Formula; Space group; Case; Method; Remark; Ionization potential (IP) [eV]
TiSiO4; F-43m; (110) surface, from the bulk band edges; ML-DFT (r2SCAN); -; 9.16
As2 Ca1 Mg2(10-12) surface; P-3m1; from the bulk band edges; ML-hybrid DFT (HSE06); -; 4.23
As3 P1 Sn2 Zn2(001) surface; C2; from the bulk band edges; ML-hybrid DFT (HSE06); -; 4.85
Bi2 O4 Zn1(20-1) surface; C2/m; from the bulk band edges; ML-hybrid DFT (HSE06); -; 5.98
silver iron sulfide(01-12) surface; R-3m; from the bulk band edges; ML-DFT (r2SCAN); -; 5.88
Na3 Rb1 Se2(001) surface; C2/m; from the bulk band edges; ML-r²SCAN+rVV10; -; 3.22
S4 Te1 Zn5(100) surface; P21/m; from the bulk band edges; ML-DFT (r2SCAN); -; 5.41
Al1 La1 O6 Sc1 Y1(100) surface; P21; from the bulk band edges; ML-hybrid DFT (HSE06); -; 7.04
K2AgTh2F12·6H2O(001) surface; P21/c; from the bulk band edges; ML-r²SCAN+U; -; 6.23
C8H8CoBi4O2S2(010) surface; P21/c; from the bulk band edges; ML-hybrid DFT (HSE06); -; 4.99
AlB3C3; Pnma; (001) surface, from the bulk band edges; ML-hybrid DFT (HSE06); -; 4.87
Ba1 Ni1 O5 Sc2(010) surface; Immm; from the bulk band edges; ML-r²SCAN+U; -; 5.65
K2 Mn1 O2(001) surface; P-1; from the bulk band edges; ML-DFT (r2SCAN); -; 1.88
Ba3Hf2Cr16TcO51; P-3m1; (10-10) surface, from the bulk band edges; ML-DFT (r2SCAN); -; 6.85
B2 Ge2 O7(111) surface; C2/m; from the bulk band edges; ML-hybrid DFT (HSE06); -; 8.71
Cs1 K1 Mo3 O10(011) surface; P-1; from the bulk band edges; ML-hybrid DFT (HSE06); -; 7.86
Al1 Ga1 Sb2(110) surface; Pmn21; from the bulk band edges; ML-hybrid DFT (HSE06); -; 4.84
As1 In1 Se1 Zn1(110) surface; I212121; from the bulk band edges; ML-r²SCAN+rVV10; -; 5.33
YInO3; P63/mmc; (10-11) surface, from the bulk band edges; ML-hybrid DFT (HSE06); -; 5.86
Cu4 K4 Mg3 S7(0001) surface; P312; from the bulk band edges; ML-hybrid DFT (HSE06); -; 3.00
CuRuTaO6; P42nm; (100) surface, from the bulk band edges; ML-hybrid DFT (HSE06); -; 7.95
Ca3 S1 Se2(011) surface; Immm; from the bulk band edges; ML-DFT (r2SCAN); -; 4.97
Mg1 Mn1 Te2(100) surface; Pna21; from the bulk band edges; ML-hybrid DFT (HSE06); -; 6.42
Ga1 O3 Sc1(100) surface; Pnma; from the bulk band edges; ML-DFT (r2SCAN); -; 7.18
Ca3BAsS7; Pnma; (001) surface, from the bulk band edges; ML-r²SCAN+rVV10; -; 6.44
H2 O2 Sr1(100) surface; I41/amd; from the bulk band edges; ML-hybrid DFT (HSE06); -; 6.35
Ca3Hf2O7; Cmc21; (100) surface, from the bulk band edges; ML-hybrid DFT (HSE06); -; 5.63
O7 Sn1 V2(001) surface; P-1; from the bulk band edges; ML-hybrid DFT (HSE06); -; 9.41
Cd1 S2 Zn1(010) surface; Pna21; from the bulk band edges; ML-DFT (r2SCAN); -; 6.30
Ca1 Ga2 Nd2 O7(001) surface; Cm; from the bulk band edges; ML-hybrid DFT (HSE06); 4f levels left out; 6.24
C10H10F2N6O6; P21/c; (001) surface, from the bulk band edges; ML-hybrid DFT (HSE06); -; 7.41
Ba1 Cs1 Na1 O7 P2(001) surface; P21/c; from the bulk band edges; ML-DFT (r2SCAN); -; 5.42